Co(0001) on top of TeO<sub>2</sub>(100)
functional: ML-r²SCAN+rVV10 with HSE06 band edges
electron barrier: 2.0 eV